Estimates for ideal, clean interfaces

a TaN(10-10) [P-6m2]/KSnAs(10-10) [P6₃mc] junction was studied in ML-predicted r2SCAN+rVV10 (remark: this method failed a lab check: work of separation), where its work of separation equals 1 J/m². Within ML-predicted r2SCAN+rVV10, R3m InSe(0001) on P-421m BaS3(100) is found to have a work of separation of 0.32 J/m². Within ML-predicted r2SCAN+rVV10, Ca(001) in contact with B-terminated AlB₂(0001) (remark: this method has passed no lab check, and failed one on pairs that react) is found to have a work of separation of 2.8 J/m². Within ML-predicted r2SCAN+rVV10, a GaSb(111)A [F-43m]/Li₃P(10-10) [P6₃/mmc] junction is found to have a work of separation of 1 J/m².